1. As2Sr3Te(001) surface (space group #14): ML-r2SCAN+rVV10 E_surf 0.67 J m-2
2. Al4Ge3(201) surface (space group #123): ML-r2SCAN E_surf 0.72 J m-2
3. AsCuSc2(010) surface (space group #63): ML-r2SCAN E_surf 0.70 J m-2
4. BiNbO4 (space group Cmcm), (011) surface: ML-r2SCAN+U+rVV10 E_surf 0.66 J m-2
5. Cu3AlPSe5 (space group Cc), (11-2) surface: ML-r2SCAN E_surf 0.33 J m-2
6. CuIrU(010) surface (space group #74): ML-r2SCAN E_surf 1.79 J m-2
7. DyO2Rb(12-38) surface (space group #166): ML-r2SCAN E_surf 0.67 J m-2
8. Y3Ni4 (space group Immm), (001) surface: ML-r2SCAN E_surf 0.97 J m-2
9. AsAu2S3(100) surface (space group #36): ML-r2SCAN E_surf 0.09 J m-2
10. Pt33Te31(01-12) surface (space group #160): ML-r2SCAN E_surf 0.52 J m-2
11. Ga3GeMo11Ti(110) surface (space group #8): ML-PBEsol E_surf 2.72 J m-2
12. CoS4Y5(001) surface (space group #87): ML-r2SCAN+rVV10 E_surf 0.90 J m-2
13. Co4Pd(100) surface (space group #215): ML-PBEsol E_surf 2.35 J m-2
14. Al3GaP4(210) surface (space group #215): ML-r2SCAN E_surf 1.31 J m-2
15. Ge7S32SeTeTh7(1-11) surface (space group #2): ML-r2SCAN E_surf 0.31 J m-2
16. NaAlNH (space group P63mc), (11-20) surface: ML-r2SCAN E_surf 1.00 J m-2